Approximate values: calculated results with some random noise added.

System: diffusion of the As(Te)-Vac(Te) complex in ZnTe (1+ charge state); functional: approximate HSE; migration barrier for 3D percolation: about 1.83 eV.
Approximate r²SCAN diffusional activation energy for diffusion of the Pd(Ni)-Vac(Ni) complex in Ni: about 2.27 eV.
The short answer is that the approximate HSE E(solute in Ge) − E(solute in Si0.25Ge0.75) for N in place of Ge or Si at the interface of Ge on Si0.25Ge0.75(001) (1.59×10¹⁴ per cm²) (remark: another sort of site lies lower; the alloy is an ordered stand-in) is about 0.06 eV.
The approximate HSE functional places the E_bind (neutral defects, energy cost of separating the pair) for zinc on the aluminum site adjacent to nitrogen on the oxygen site in α-Al2O3 at 1.10 eV.
Q: What is the approximate r²SCAN W_sep (unrelaxed) for a crystalline Nb/a-Al2O3 stack (remark: a learned potential made the glass)? A: 3.2 J/m^2.
As for an interfacial Sn impurity occupying the Al, Ga or In site in the In0.5Al0.5As-on-In0.5Ga0.5As(001) heterostructure (1.44×10¹⁴ atoms/cm²), the site energy when replacing gallium in the interior of In0.5Ga0.5As, with the main interface site taken as zero with approximate HSE comes out at 0.0 eV.
Property: conduction band lineup (In0.25Al0.625Ga0.125P measured from In0.0625Al0.9375As0.0625P0.9375); system: In0.0625Al0.9375As0.0625P0.9375/In0.25Al0.625Ga0.125P on a (001) GaAs substrate; approximate HSE06+SOC value: about 0.1 eV.
According to approximate r²SCAN, the energy of the highest saddle point for an impurity jump for diffusion of the Sn(Ta)-Vac(Ta) complex in cubic Ta (Im-3m, #229, bcc) equals 0.68 eV.
In approximate r2SCAN (VASP, relaxed, cutoff ev: 420, datasets: semicore), the segregation energy E_seg from the bulk associated with substitutional P on Si site 3 (3 Ti, 1 Ge and 2 Si neighbors) in the amorphous Ti0.50(Si,Ge)0.50 contact layer on Si0.5Ge0.5 (sample 17) is about -0.69 eV.
The short answer is that the approximate r²SCAN migration barrier for 3D percolation for helium hopping between interstitial positions in ZnSe (neutral charge state) is about 0.4 eV.
The short answer is that the approximate r2SCAN+rVV10 with HSE06 band edges conduction band lineup (Cu2O measured from BAs) for the cubic Cu2O(110)/cubic BAs(110) interface is -0.28 eV.
We consider a film of cubic ScSb(100) on monoclinic HfO2(10-1) (remark: this method failed a lab check: a barrier's change between two metals on one substrate), for which the approximate r2SCAN+rVV10 with HSE06 band edges hole injection barrier is about 4.1 eV.
Approximate r2SCAN+rVV10 with HSE06 band edges predicts the conduction band lineup (PtSeS measured from WTe2) for PtSeS on WTe2 (remark: unreliable, as it has next to no gap) to be about -0.59 eV.
In approximate HSE, the E_CBM - E(1+/2+) associated with Mg on Ti's site next to interstitial H in rutile TiO2 (P42/mnm) (remark: sensitive to the host's soft mode; the host may rearrange around Mg_Ti–H_i(+2); the host may rearrange around Mg_Ti–H_i(+1)) is about 3.16 eV.
